Values estimated by a neural network for materials that may not exist (not first-principles results).

Pmmn Cu3Al(001) on Pnma Ru2Si(001) by ML-r2SCAN+rVV10 => contact potential 0.04 eV
YRh2(110) with a MgPd(110) overlayer by ML-r2SCAN+rVV10 => contact potential -0.01 eV
FePt(100) with a NdPt2(110) overlayer by ML-r2SCAN+rVV10 => contact potential -0.90 eV
YPt3(111) with a LaCu2(0001) overlayer by ML-r2SCAN+rVV10 => contact potential -0.20 eV
RuB2(001) with a Ti3InN(100) overlayer by ML-r2SCAN+rVV10 => contact potential -0.01 eV
Pd16S7(110) with a Na(100) overlayer by ML-r2SCAN+rVV10 => contact potential -2.30 eV
P4/mbm V3B2(100) on Pm-3m FeNi3(110) by ML-r2SCAN+rVV10 => contact potential -0.46 eV
NiSi2(110) with a Cu6Sn5(001) overlayer by ML-r2SCAN+rVV10 => contact potential -0.25 eV
TaS2(0001) with a Li(110) overlayer by ML-r2SCAN+rVV10 => contact potential -2.84 eV
Ta5B6(111) with a Sr3SnO(100) overlayer by ML-r2SCAN+rVV10 => contact potential -1.47 eV
FeAl6(001) with a WC(11-20) overlayer, lattice match 2 by ML-r2SCAN+rVV10 => contact potential 0.34 eV
NbAs(001) with a PdSi(011) overlayer, lattice match 2 by ML-r2SCAN+rVV10 => contact potential 0.74 eV